Surrogate-model predictions

We ran ML-r2SCAN+rVV10 on P4/nmm LaSF(001)/I-42d CuInSe2(110) and found that its work of separation is 0.64 J/m².

When Ir(001) on Mo2C(101) (ζ-Fe2N structure) is calculated with ML-r2SCAN+rVV10 (remark: this method has passed no lab check, and failed one on pairs that react), the work of separation is 5.05 J/m².

We ran ML-r2SCAN+rVV10 on P63/mmc WB2(0001)/Pm-3n Cr3Si(110) and found that its work of separation is 5.76 J/m².

We ran ML-r2SCAN+rVV10 on the In(101)/SiC(110) (zinc blende type) interface (remark: this method failed its lab check) and found that its work of separation is 1.93 J/m².

When I-42m V3S(101)/P63/mmc ZrNi3(0001) is calculated with ML-r2SCAN+rVV10, the work of separation is 3.62 J/m².

When I4/mcm Hf2Si(001)/F-43m BP(100) is calculated with ML-r2SCAN+rVV10 (remark: this method failed a lab check: work of separation), the work of separation is 4.96 J/m².

We ran ML-r2SCAN+rVV10 on C2/c BiVO4(110)/Fm-3m SrO(100) and found that its work of separation is 0.62 J/m².

We ran ML-r2SCAN+rVV10 on P63/m Ti3Se4(10-10)/P4/mcc TaTe4(100) and found that its work of separation is 0.94 J/m².

We ran ML-r2SCAN+rVV10 on Pm-3m Ti3AlN(110)/P-6m2 MoP(10-10) and found that its work of separation is 4.14 J/m².

We ran ML-r2SCAN+rVV10 on Pm-3m RbCaF3(100)/P42/mnm MgF2(101) and found that its work of separation is 0.99 J/m².

We ran ML-r2SCAN+rVV10 on Ru(0001) on LaB6(111) (calcium hexaboride structure) (remark: this method has passed no lab check, and failed one on pairs that react) and found that its work of separation is 3.16 J/m².

When I4/mmm VNi3(112) on R-3 BaSnF6(01-12) is calculated with ML-r2SCAN+rVV10 (remark: this method failed a lab check: work of separation), the work of separation is 0.79 J/m².